# Properties predicted by machine learning (not first-principles results)

With ML-r2SCANh, we obtain for Ga4HfO8 (space group C2/m) an electronic permittivity of 3.52.
With ML-r²SCAN, we obtain for La6TiGe2S14 (space group Pm) an electronic permittivity by r2SCAN of 7.11.
With ML-HSE06, on the structure from r2SCAN+rVV10, we obtain for C12H14CoN4O6S2 (space group P21/c) an electronic permittivity in HSE06 of 2.97.
Calculations on LiBaP (space group P63/mmc) with ML-r2SCAN and r2SCAN+rVV10 yield an electronic permittivity of 7.57.
With ML-HSE, we obtain for AgAlSeTe (space group I212121) an electronic permittivity of 6.54.
With ML-HSE, we obtain for PbSeF6 (space group R-3) an electronic permittivity of 2.78.
Calculations on Ba2VN3 (space group C2/c) with ML-HSE yield an electronic permittivity of 6.03.
With ML-HSE, we obtain for Li7TaO7 (space group Ccce) an electronic permittivity of 2.96.